Estimated by a model fitted to DFT

We ran ML-r2SCAN+rVV10 on Fm-3m TaN(100) on P63/mmc NiSb(10-10) and found that its separation work is 1.4 J/m^2.
We ran ML-r2SCAN+rVV10 on Pd₂Si(10-10) (P-62m) covered by ZrC(100) (Fm-3m) and found that its separation work is 3.2 J/m^2.
When InGaO₃(0001) (P6₃/mmc) covered by Co₂MnGa(111) (Fm-3m) is calculated with ML-r2SCAN+rVV10 (remark: this method failed a lab check: work of separation), the separation work is 2.5 J/m^2.
We ran ML-r2SCAN+rVV10 on P4/nmm HfSiS(001) on P4/mmm TaRu(110) and found that its separation work is 1.9 J/m^2.
We ran ML-r2SCAN+rVV10 on InSe(0001) (P-6m2) covered by Mg₂Sn(111) (Fm-3m) and found that its separation work is 0.4 J/m^2.
When Cmcm ScSi(111) on Cmc21 Y3GaO6(110) is calculated with ML-r2SCAN+rVV10 (remark: this method failed a lab check: work of separation), the separation work is 1.1 J/m^2.
When HfIr₃(100) (Pm-3m) covered by Ag(100) (Fm-3m) is calculated with ML-r2SCAN+rVV10, the separation work is 3.4 J/m^2.
We ran ML-r2SCAN+rVV10 on Cmcm Hf3AlN(001) on F-43m GaAs(110) (remark: this method failed a lab check: work of separation) and found that its separation work is 2.1 J/m^2.
When TeO₂(101) (P4₁2₁2) covered by Nb₂C(100) (Pnma) is calculated with ML-r2SCAN+rVV10 (remark: this method failed a lab check: work of separation), the separation work is 3.3 J/m^2.
We ran ML-r2SCAN+rVV10 on PdGe(101) (Pnma) covered by YZn(100) (Pm-3m) and found that its separation work is 3.1 J/m^2.
We ran ML-r2SCAN+rVV10 on the interface between Pt₃Sn(111) and TaN(110) (rock salt structure) (remark: this method has passed no lab check, and failed one on pairs that react) and found that its ideal work of separation (W_sep) is 3.6 J/m^2.
When Si(111) (Fd-3m) covered by MnAs(10-11) (P6₃/mmc) is calculated with ML-r2SCAN+rVV10 (remark: this method failed a lab check: work of separation), the separation work is 2.2 J/m^2.
When the interface between Pb(111) and LaOBr(001) (matlockite structure) is calculated with ML-r2SCAN+rVV10 (remark: this method failed a lab check: a work of adhesion's change between two substrates), the ideal work of separation (W_sep) is 0.3 J/m^2.
We ran ML-r2SCAN+rVV10 on LiCoO₂(0001) (R-3m) covered by Te(10-10) (P3₁21) and found that its separation work is 0.5 J/m^2.
When ZnGa₂O₄(100) (Fd-3m) covered by BaNb₄O₆(100) (P4/mmm) is calculated with ML-r2SCAN+rVV10 (remark: this method failed a lab check: work of separation), the separation work is 3 J/m^2.
When TiIr₃(110) (Pm-3m) covered by ScS(100) (Fm-3m) is calculated with ML-r2SCAN+rVV10, the separation work is 3.5 J/m^2.